Estimates for ideal, clean interfaces

Q: What does surrogate r2SCAN+rVV10 give for the SrHfO3(101)/monoclinic Al2O3(100) interface?
A: The work of separation per unit area is 1.82 J/m^2.

Q: What does surrogate r2SCAN+rVV10 give for the MoGe2(001)/Pd3Sn(110) interface?
A: The work of separation per unit area is 3.25 J/m^2.

Q: What does surrogate r2SCAN+rVV10 give for the WN(10-10)/Bi4Se3(0001) interface?
A: The work of separation per unit area is 0.53 J/m^2.

Q: What does surrogate r2SCAN+rVV10 give for the Ag(111)/Rh2S3(100) interface (remark: this method failed a lab check: work of separation)?
A: The work of separation per unit area is 1.46 J/m^2.

Q: What does surrogate r2SCAN+rVV10 give for the NbGa3(001)/LaRh2(110) interface?
A: The work of separation per unit area is 3.23 J/m^2.

Task: estimate the surrogate r2SCAN+rVV10 result for the LaZn(110)/CuAl(11-2) interface.
Answer: work of separation per unit area 2.37 J/m^2

Q: What does surrogate r2SCAN+rVV10 give for the ThNi2(0001)/NbB(111) interface?
A: The work of separation per unit area is 4.75 J/m^2.

Q: What does surrogate r2SCAN+rVV10 give for the CuSe2(101)/NbAu2(11-20) interface?
A: The work of separation per unit area is 2.1 J/m^2.

Task: estimate the surrogate r2SCAN+rVV10 result for the Cu3Sn(100)/GaPO4(0001) interface (remark: this method failed a lab check: work of separation).
Answer: work of separation per unit area 1.51 J/m^2

Task: estimate the surrogate r2SCAN+rVV10 result for the Th3N4(0001)/CaPtF6(01-12) interface.
Answer: work of separation per unit area 1.86 J/m^2

Q: What does surrogate r2SCAN+rVV10 give for Immm V3B4(001) on I-42d CuBSe2(103) (remark: this method failed a lab check: work of separation)?
A: The work of separation per unit area is 2.37 J/m^2.

Task: estimate the surrogate r2SCAN+rVV10 result for the Ni5Ge3(100)/Ta(100) interface.
Answer: work of separation per unit area 5.07 J/m^2